Estimates, from a fitted model

# ML-estimated formation enthalpy [eV/atom]; ML-estimated shear modulus [GPa]; ML-estimated melting point [K]; ML-estimated Debye temperature [K]; ML-estimated volume per atom [Å³]
NaLi<sub>2</sub>GdCl<sub>6</sub> (Fm-3m): -2.32, 12.6, 820, 251, 23
K<sub>4</sub>CdBr<sub>6</sub>: -1.80, 7.7, 810, 151, 33
Y<sub>4</sub>Al<sub>3</sub>Sb<sub>5</sub>O<sub>21</sub>: -2.78, 83, 1800, 533, 11.8
Er<sub>5</sub>Mn<sub>4</sub> (Pnma): -0.08, 27.0, 1200, 210, 23
Ag0.85Rb0.15IO3: -0.48, 12.7, 650, 191, 16.3
FeF<sub>4</sub>: -2.03, 16.6, 520, 291, 12.9
RuTeO<sub>4</sub>: -1.13, 40.6, 1100, 347, 12.8
SrCu2: -0.06, 20.3, 960, 222, 21